These calculated values have been blurred a little, so none is exact.

The approximate PBE0 result for the binding energy for (Be_Ga-H_i)^0 from Be_Ga^1- + H_i^1+ (positive means attraction) of the beryllium–hydrogen complex (Be_Ga–H_i) in beta-Ga2O3 (#12) is 0.93 eV.
When monolayer InSe stacked on monolayer MoO3 (remark: unreliable, as it has next to no gap; this method failed a lab check: barrier for holes) is treated with approximate r2SCAN+rVV10 with HSE06 band edges, the valence band step from InSe to MoO3 is -2.6 eV.
Going by approximate HSE06, the binding energy for neutral pair from neutral constituents (positive means attraction) for the magnesium–scandium complex (Mg_Hf–Sc_Hf) in ordered Hf0.5Zr0.5O2 (#7, modeled as an ordered alloy) (remark: the host may rearrange around Mg_Hf–Sc_Hf(0); the host may rearrange around Mg_Hf(0)) should be 0.84 eV.
With the approximate r2SCAN functional, the (0/1−) CTL above the VBM for the aluminum–strontium complex (Al_Zr–Sr_Zr) in baddeleyite (O2Zr) (remark: the host may rearrange around Al_Zr–Sr_Zr(0); the host may rearrange around Al_Zr–Sr_Zr(-1)) works out to about 0.10 eV.
Within approximate r2SCAN, the energy of segregation to the interface from within In0.5Al0.5As for the hydrogen interstitial at the interface between In0.5Al0.5As and the In0.5Ga0.5As(001) substrate (1.44×10¹⁴ atoms/cm²) comes to about -0.2 eV.
As for the aluminum–zinc complex (Al_Ga–Zn_Ga) in monoclinic Ga2O3, the binding energy for neutral pair from neutral constituents (positive means attraction) with approximate HSE06 comes out at 0.0 eV.
